## Ca4Al2Si2O11 [C2]
ML-HSE06 hybrid DFT results
electronic part of the relative permittivity (ε_el): 3.11

## Sr3TeSe2 [P-3m1], tellurium–strontium anti-site defect pair, charge: 0
ML-r2SCAN meta-GGA results
energy required to interchange two atoms on nearby lattice sites: 8.05 eV

## YAsO4 [I4_1/amd]
ML-HSE06 hybrid DFT results
static dielectric constant ε_0: 9.3

## Al0.1875Ga0.8125P0.5625Sb0.4375/HgMgSe (25% Hg) heterojunction on GaSb(001)
ML-HSE06 + spin-orbit coupling results
remark: this method failed a lab check
valence-band edge of the first layer above that of the second layer: 1.42 eV

## a-Si0.61Al0.28Zr0.11Ox
ML-r2SCAN with HSE06's shift results
remark: a learned potential made the glass; this method failed a lab check
estimated optical gap E_opt from Tauc extrapolation: 5.83 eV

## NiP3 on β-Ga2O3(100)
ML-r2SCAN with HSE06 band edges results
remark: this method failed a lab check
Φ_Bn: 1.05 eV

## VNi3 [P6_322], (10-10)-oriented surface
ML-r2SCAN meta-GGA results
WF: 4.74 eV

## largely disordered AlPd on amorphous Al2O3
ML-r2SCAN meta-GGA results
remark: a learned potential made the glass
unrelaxed work of separation: 1.80 J/m2

## amorphous Se29As13Sb25Te33
an ML model of a learned potential results
ρ: 5.39 g/cm³

## film of Fe3Ag on a-ZrO2
ML-r2SCAN meta-GGA results
remark: a learned potential made the glass
unrelaxed work of separation: 0.83 J/m2

## BaAu2SnS4 [C222_1], N_S
ML-DD-RSH-CAM results
remark: further charges may be stable
acceptor ionization energy (0/−): 0.46 eV

## K3RhCl6 [P2_1/c]
ML-r2SCAN+rVV10 results
estimated energy gap: 2.12 eV

## YHfSeNTe [P-3m1], (10-11)-oriented surface
ML-r2SCAN meta-GGA results
ionisation energy: 4.93 eV

## Cs2ZnInBi2 [P-4m2]
ML-r2SCAN meta-GGA results
remark: without LO-TO splitting
maximum zone-center phonon frequency (no LO-TO splitting): 151 1/cm

## KCuO2 (010) on an AlGaAs2 (100) [zincblende (110)] substrate
ML-r2SCAN+rVV10 with HSE06 band edges results
valence-band edge of the film above that of the substrate: 0.10 eV

## Ru5Ir2Ga5 [Immm]
ML-r2SCAN meta-GGA results
incompressibility: 248 GPa